# Output of a DFT surrogate for possibly hypothetical materials

Calculations on the ScIn3/CdZnTe2 (110) contact with ML-r²SCAN yield a γ_int of 0.2 J/m2.

Calculations on a (011)-oriented Cs2 Nd1 S4 Sc1 surface (P2/c, monoclinic) (from the bulk band edges) with ML-r²SCAN (remark: 4f levels left out) yield an ionization potential (IP) of 4.3 eV.

With ML-r²SCAN, we obtain for Dy3 K12 O32 Tm1 V8 (P-3m1, trigonal) an isotopically pure average lattice thermal conductivity at room temperature (r2SCAN, BTE) of 0.8 W/mK.

Calculations on a (10-11)-oriented Cu1 Te2 surface (P-3m1, trigonal) with ML-RPBE yield an E_ads(C) from RPBE of 4.4 eV.

Calculations on cuprorivaite (CaCuSi4O10) with ML-r²SCAN yield an electron effective mass m* of 34 m_e.

With ML-HSE, we obtain for Ta4Ti3As12Pd9S4 (P-42m) a predicted band gap of 0.0 eV.

Calculations on the (30-2) surface of LaZnNiFeO6 (Cm) with ML-r²SCAN yield a work function of 5.7 eV.

Calculations on LiZnPS4 (P-31m) (at 300 K) with ML-r²SCAN yield a lattice thermal conductivity κl in the absence of isotopic disorder of 1.8 W/mK.